Predictions of a model fitted to DFT for possibly hypothetical materials:

Calculations on amorphous Y0.7Ti0.3O1.65 on InP with ML-r2SCAN with hybrid band edges (remark: a learned potential made the glass; this method failed a lab check) yield a CBO (Y0.7Ti0.3O1.65 relative to InP) of 2.22 eV.
With ML-r2SCAN with hybrid band edges, we obtain for the gallium nitride/a-Ca2Ta2O7 interface (remark: a learned potential made the glass; this method failed a lab check) a CBO (Ca2Ta2O7 relative to GaN) of 1.82 eV.
Calculations on the gallium nitride/a-YTaO4 interface with ML-r2SCAN with hybrid band edges (remark: a learned potential made the glass; this method failed a lab check) yield a CBO (YTaO4 relative to GaN) of 1.56 eV.
Calculations on the tungsten diselenide monolayer/a-In2Zn2O5 interface with ML-r2SCAN with hybrid band edges (remark: a learned potential made the glass; this method failed a lab check) yield a CBO (In2Zn2O5 relative to WSe2) of -1.20 eV.
With ML-r2SCAN with hybrid band edges, we obtain for the gallium nitride/a-Mg0.8Sc0.2O1.1 interface (remark: a learned potential made the glass; this method failed a lab check) a CBO (Mg0.8Sc0.2O1.1 relative to GaN) of 1.15 eV.
With ML-r2SCAN with hybrid band edges, we obtain for amorphous Nb0.7Ta0.3O2.5 on 4H-SiC (remark: a learned potential made the glass; this method failed a lab check) a CBO (Nb0.7Ta0.3O2.5 relative to 4H-SiC) of -0.09 eV.
Calculations on the silicon/a-Lu0.8Sn0.2O1.6 interface with ML-r2SCAN with hybrid band edges (remark: a learned potential made the glass; this method failed a lab check) yield a CBO (Lu0.8Sn0.2O1.6 relative to Si) of 0.86 eV.
With ML-r2SCAN with hybrid band edges, we obtain for the 4H-SiC/a-Ca2In2O5 interface (remark: a learned potential made the glass; this method failed a lab check) a CBO (Ca2In2O5 relative to 4H-SiC) of -1.78 eV.
Calculations on the 4H-SiC/a-Ti0.7Gd0.3Te1.13N0.48 interface with ML-r2SCAN with hybrid band edges (remark: a learned potential made the glass; this method failed a lab check) yield a CBO (Ti0.7Gd0.3Te1.13N0.48 relative to 4H-SiC) of 0.08 eV.
With ML-r2SCAN with hybrid band edges, we obtain for the 4H-SiC/a-Ti0.6Er0.4O1.8 interface (remark: a learned potential made the glass; this method failed a lab check; 4f levels left out) a CBO (Ti0.6Er0.4O1.8 relative to 4H-SiC) of -0.27 eV.
With ML-r2SCAN with hybrid band edges, we obtain for amorphous Ga0.6Al0.4O1.5 on GaN (remark: a learned potential made the glass; this method failed a lab check) a CBO (Ga0.6Al0.4O1.5 relative to GaN) of 1.08 eV.
With ML-r2SCAN with hybrid band edges, we obtain for the molybdenum disulfide monolayer/a-Ba2Nb2O7 interface (remark: a learned potential made the glass; this method failed a lab check) a CBO (Ba2Nb2O7 relative to MoS2) of 2.90 eV.
With ML-r2SCAN with hybrid band edges, we obtain for the gallium nitride/a-Ho2Si2O7 interface (remark: a learned potential made the glass; this method failed a lab check; 4f levels left out) a CBO (Ho2Si2O7 relative to GaN) of 2.79 eV.
With ML-r2SCAN with hybrid band edges, we obtain for amorphous Hf0.9Al0.1O1.19N0.51 on GaSb (remark: a learned potential made the glass; this method failed a lab check) a CBO (Hf0.9Al0.1O1.19N0.51 relative to GaSb) of 1.74 eV.
With ML-r2SCAN with hybrid band edges, we obtain for the germanium/a-SmO0.91N0.39 interface (remark: a learned potential made the glass; this method failed a lab check; 4f levels left out) a CBO (Sm1O0.91N0.39 relative to Ge) of 1.49 eV.
Calculations on the 3C-SiC/a-Tb2O3 interface with ML-r2SCAN with hybrid band edges (remark: a learned potential made the glass; this method failed a lab check; 4f levels left out) yield a CBO (Tb2O3 relative to 3C-SiC) of 2.57 eV.
With ML-r2SCAN with hybrid band edges, we obtain for the germanium/a-Hf0.8Ge0.2O1.22N0.52 interface (remark: a learned potential made the glass; this method failed a lab check) a CBO (Hf0.8Ge0.2O1.22N0.52 relative to Ge) of 1.92 eV.
Calculations on amorphous P2O5 on Si with ML-r2SCAN with hybrid band edges (remark: a learned potential made the glass; this method failed a lab check) yield a CBO (P2O5 relative to Si) of 3.93 eV.
Calculations on the tungsten disulfide monolayer/a-Ti0.6Y0.4O1.8 interface with ML-r2SCAN with hybrid band edges (remark: a learned potential made the glass; this method failed a lab check) yield a CBO (Ti0.6Y0.4O1.8 relative to WS2) of 1.16 eV.
Calculations on amorphous Nb0.9Zr0.1O2.45 on Ge with ML-r2SCAN with hybrid band edges (remark: a learned potential made the glass; this method failed a lab check) yield a CBO (Nb0.9Zr0.1O2.45 relative to Ge) of 1.09 eV.
Calculations on amorphous Ta0.7Fe0.3S2.2 on 4H-SiC with ML-r2SCAN with hybrid band edges (remark: a learned potential made the glass; this method failed a lab check) yield a CBO (Ta0.7Fe0.3S2.2 relative to 4H-SiC) of 0.46 eV.
With ML-r2SCAN with hybrid band edges, we obtain for the molybdenum disulfide monolayer/a-Sc0.6La0.4O1.5 interface (remark: a learned potential made the glass; this method failed a lab check) a CBO (Sc0.6La0.4O1.5 relative to MoS2) of 3.51 eV.
Calculations on the 4H-SiC/a-AlErO3 interface with ML-r2SCAN with hybrid band edges (remark: a learned potential made the glass; this method failed a lab check; 4f levels left out) yield a CBO (AlErO3 relative to 4H-SiC) of 0.67 eV.
With ML-r2SCAN with hybrid band edges, we obtain for amorphous Hf0.9Al0.1O1.19N0.51 on Ga2AsP (remark: a learned potential made the glass; this method failed a lab check) a CBO (Hf0.9Al0.1O1.19N0.51 relative to Ga2AsP) of 1.08 eV.
With ML-r2SCAN with hybrid band edges, we obtain for the gallium nitride/a-Si0.6Se0.4O1.16N0.29 interface (remark: a learned potential made the glass; this method failed a lab check) a CBO (Si0.6Se0.4O1.16N0.29 relative to GaN) of 2.60 eV.
With ML-r2SCAN with hybrid band edges, we obtain for amorphous B2Ca2S5 on 4H-SiC (remark: a learned potential made the glass; this method failed a lab check) a CBO (B2Ca2S5 relative to 4H-SiC) of 1.01 eV.
With ML-r2SCAN with hybrid band edges, we obtain for the tungsten disulfide monolayer/a-La0.5Hf0.5O1.5N0.17 interface (remark: a learned potential made the glass; this method failed a lab check) a CBO (La0.5Hf0.5O1.5N0.17 relative to WS2) of 2.94 eV.
With ML-r2SCAN with hybrid band edges, we obtain for the molybdenum disulfide monolayer/a-Y0.8Al0.2O1.5 interface (remark: a learned potential made the glass; this method failed a lab check) a CBO (Y0.8Al0.2O1.5 relative to MoS2) of 3.45 eV.
Calculations on the 4H-SiC/a-Hf0.6Ta0.4O1.34N0.57 interface with ML-r2SCAN with hybrid band edges (remark: a learned potential made the glass; this method failed a lab check) yield a CBO (Hf0.6Ta0.4O1.34N0.57 relative to 4H-SiC) of -0.18 eV.
Calculations on the gallium nitride/a-Hf0.9Si0.1O1.45N0.36 interface with ML-r2SCAN with hybrid band edges (remark: a learned potential made the glass; this method failed a lab check) yield a CBO (Hf0.9Si0.1O1.45N0.36 relative to GaN) of 1.54 eV.
With ML-r2SCAN with hybrid band edges, we obtain for the tungsten diselenide monolayer/a-Sc0.8Si0.2O1.6 interface (remark: a learned potential made the glass; this method failed a lab check) a CBO (Sc0.8Si0.2O1.6 relative to WSe2) of 1.97 eV.
Calculations on the gallium nitride/a-Y0.6B0.4O1.29N0.14 interface with ML-r2SCAN with hybrid band edges (remark: a learned potential made the glass; this method failed a lab check) yield a CBO (Y0.6B0.4O1.29N0.14 relative to GaN) of 2.23 eV.